Estimated by a model fitted to DFT

* sodium(100) (Im-3m)/BaMoO3(100) (Pm-3m) interface: ML-r2SCAN+rVV10 work per unit area to separate the interface into two free surfaces 1.37 J/m²
* R-3m CuAlO2(01-12) on F-43m TiNiSn(110): ML-r2SCAN+rVV10 work per unit area to separate the interface into two free surfaces 1.76 J/m²
* Fm-3m TiC(100) on Pm-3m TiRu(100): ML-r2SCAN+rVV10 work per unit area to separate the interface into two free surfaces 5.01 J/m²
* LaPd3(100) (Pm-3m)/MgSe2(100) (Pa-3) interface: ML-r2SCAN+rVV10 (remark: this method failed a lab check: work of separation) work per unit area to separate the interface into two free surfaces 2.28 J/m²
* manganese bismuth (10-10) (P63/mmc)/scandium oxysulfide (0001) (P63/mmc) interface: ML-r2SCAN+rVV10 (remark: this method failed a lab check: work of separation) work per unit area to separate the interface into two free surfaces 0.25 J/m²
* Pd3Te2(110) (Cmcm)/iron(100) (Im-3m) interface: ML-r2SCAN+rVV10 work per unit area to separate the interface into two free surfaces 2.7 J/m²
* TmTl(110) (Pm-3m)/V3B4(001) (Immm) interface: ML-r2SCAN+rVV10 work per unit area to separate the interface into two free surfaces 3.15 J/m²
* Fm-3m NiSi2(111) on R-3c Ga2O3(0001): ML-r2SCAN+rVV10 (remark: this method failed a lab check: work of separation) work per unit area to separate the interface into two free surfaces 1.24 J/m²
* strontium metatantalate (100) (Pnma)/lanthanum tantalate (100) (P21/c) interface: ML-r2SCAN+rVV10 work per unit area to separate the interface into two free surfaces 1.35 J/m²
* YPd3(110) (Pm-3m)/LaCu2(10-11) (P6/mmm) interface: ML-r2SCAN+rVV10 work per unit area to separate the interface into two free surfaces 3.32 J/m²
* Nb5Te4(110) (I4/m)/HfIr3(100) (Pm-3m) interface: ML-r2SCAN+rVV10 work per unit area to separate the interface into two free surfaces 2.74 J/m²
* tetrairon nitride (110) (Pm-3m)/Ta5B6(010) (Cmmm) interface: ML-r2SCAN+rVV10 work per unit area to separate the interface into two free surfaces 5.43 J/m²
* Cu2CdSiS4(010) (Pmn21)/tin disulfide (0001) (P-3m1) interface: ML-r2SCAN+rVV10 work per unit area to separate the interface into two free surfaces 0.3 J/m²
* zirconium monosilicide (010) (Cmcm)/cadmium sulfide (100) (F-43m) interface: ML-r2SCAN+rVV10 (remark: this method failed a lab check: work of separation) work per unit area to separate the interface into two free surfaces 1.51 J/m²
* Pnma PtSi(100) on Fm-3m YP(100): ML-r2SCAN+rVV10 work per unit area to separate the interface into two free surfaces 1.59 J/m²
* FeAl3Si2(110) (Pbcn)/Te2SO7(010) (Pmn21) interface: ML-r2SCAN+rVV10 (remark: this method failed a lab check: work of separation) work per unit area to separate the interface into two free surfaces 0.62 J/m²
* V(110) on PdSi(011) (MnP structure): ML-r2SCAN+rVV10 (remark: this method has passed no lab check, and failed one on pairs that react) reversible work per unit area to separate the interface into two free surfaces 3.91 J/m²
* ScPt(110) (Pm-3m)/MgAu(111) (Pm-3m) interface: ML-r2SCAN+rVV10 work per unit area to separate the interface into two free surfaces 2.04 J/m²
* Ni3Sn4(100) (C2/m)/barium metaniobate (010) (C2221) interface: ML-r2SCAN+rVV10 (remark: this method failed a lab check: work of separation) work per unit area to separate the interface into two free surfaces 1.02 J/m²
* aluminum(110) (Fm-3m)/gallium(II) sulfide (0001) (P63/mmc) interface: ML-r2SCAN+rVV10 (remark: this method failed a lab check: work of separation) work per unit area to separate the interface into two free surfaces 0.31 J/m²
* Pm-3m CuAu3(110) on Fm-3m Ir(110): ML-r2SCAN+rVV10 work per unit area to separate the interface into two free surfaces 4.44 J/m²
* platinum(110) (Fm-3m)/ZrRu(110) (Pm-3m) interface: ML-r2SCAN+rVV10 work per unit area to separate the interface into two free surfaces 4.94 J/m²
* Pmmn CuTe(001) on Fm-3m VN(100): ML-r2SCAN+rVV10 work per unit area to separate the interface into two free surfaces 0.63 J/m²
* nickel monoboride (111) (Cmcm)/chromium aluminum carbide (0001) (P63/mmc) interface: ML-r2SCAN+rVV10 work per unit area to separate the interface into two free surfaces 5.19 J/m²
* molybdenum mononitride (11-20) (P63mc)/B13C2(0001) (R-3m) interface: ML-r2SCAN+rVV10 work per unit area to separate the interface into two free surfaces 4.37 J/m²
* ScPt(110) (Pm-3m)/NdCd(100) (Pm-3m) interface: ML-r2SCAN+rVV10 work per unit area to separate the interface into two free surfaces 2.3 J/m²
* niobium-germanium(111) (Pm-3n)/Gd2BiO2(101) (I4/mmm) interface: ML-r2SCAN+rVV10 work per unit area to separate the interface into two free surfaces 2.6 J/m²
* Ca2Pt3O8(0001) (R-3m)/potassium bismuthide (10-10) (P63/mmc) interface: ML-r2SCAN+rVV10 work per unit area to separate the interface into two free surfaces 1.17 J/m²
* palladium sulfide (001) (P42/m)/SnF3(100) (Fm-3m) interface: ML-r2SCAN+rVV10 work per unit area to separate the interface into two free surfaces 0.45 J/m²
* aluminum(110) (Fm-3m)/magnesium selenide (100) (Fm-3m) interface: ML-r2SCAN+rVV10 (remark: this method failed a lab check: work of separation) work per unit area to separate the interface into two free surfaces 0.51 J/m²
* Ba3SnO(100) (Pm-3m)/NbIr3(100) (Pm-3m) interface: ML-r2SCAN+rVV10 work per unit area to separate the interface into two free surfaces 2.82 J/m²
* CaMg2Sb2(10-11) (P-3m1)/magnesium fluoride (101) (P42/mnm) interface: ML-r2SCAN+rVV10 work per unit area to separate the interface into two free surfaces 0.65 J/m²